compound	space group	functional	ionization potential [eV]
(10-1)-oriented Mg<sub>3</sub>HgAg<sub>2</sub>Rb<sub>2</sub>As<sub>4</sub>Se<sub>12</sub> surface	C2, #5	ML-r²SCAN	5.04
(121)-oriented Rb<sub>2</sub>SiOS<sub>2</sub> surface	Pmmn, #59	ML-r2SCAN+rVV10	4.41